compound  symmetry  system  method  remark  result
Li6O14Rb5Tb3  Pnnm, orthorhombic  -  ML-r²SCAN  4f levels left out  estimated bandgap 2.99 eV
amorphous Si72C28 at 2.246 g/cm³  -  -  ML-r2SCAN+rVV10  a learned potential made the glass  elastic modulus 129 GPa
O7Pd2Y2  Fd-3m, cubic  -  ML-r²SCAN  -  electron band mass 1.12 m₀
HfMoNO7Rb  Cc, monoclinic  -  ML-r²SCAN  -  low-frequency dielectric constant 11.0
melt-quenched amorphous Si0.72Y0.28O0.17N1.13  -  -  ML-r2SCAN+rVV10  a learned potential made the glass  energy of formation ΔEf -1.56 eV per atom
melt-quenched amorphous TiO2-doped SiO2 (20 mol% TiO2)  -  -  ML-r²SCAN  a learned potential made the glass  per-atom formation energy -2.94 eV per atom
β-(InxGa1−x)2O3 (x = 0.125)/β-(AlxGa1−x)2O3 (x = 0.75) interface on β-Al1.5In0.25Ga0.25O3(010)  -  -  an ML model of a dielectric-dependent hybrid + SOC  this method failed a lab check  valence band step from β-Al1.5Ga0.5O3 to β-In0.25Ga1.75O3 0.15 eV
GaAs(111)B covered by CuAl(001)  -  -  ML-r2SCAN+rVV10  this method failed a lab check  ideal work of separation (W_sep) 1.95 J/m2
Gd2GeO5  C2/c, monoclinic  silver-on-gadolinium substitution, at the chemical potential limit most favorable to the defect  ML-r2SCAN with HSE06 band edges  further charges may be stable  formation energy (EF = Eg/2) 1.28 eV
BeS12Si3TiZn3  C2221, orthorhombic  -  ML-r2SCAN+rVV10  without LO-TO splitting  highest optical phonon frequency at Γ 614 cm^-1
zirconium (Zr)  P6/mmm, hexagonal  dilute Cu solute  ML-r²SCAN  -  E_sol relative to the pure solute element 0.56 eV
Er2N2O7  Fd-3m, cubic  -  ML-r2SCAN+U and HSE06  -  electronic dielectric constant 3.46
Mg2Al2Po5  P-3m1  -  ML-r²SCAN  -  electron band mass 0.110 m₀
Fe2HfMn2N5Sc  I-42d, tetragonal  -  ML-r²SCAN  -  room-temperature resistivity 62 μΩ·cm
Mn2Ni9W  P4/mmm, tetragonal  -  ML-r²SCAN  -  estimated bandgap 0.00 eV
antimony (Sb)  R-3m, rhombohedral  dilute Ag solute  ML-r2SCAN+rVV10  -  E_sol relative to the pure solute element 0.87 eV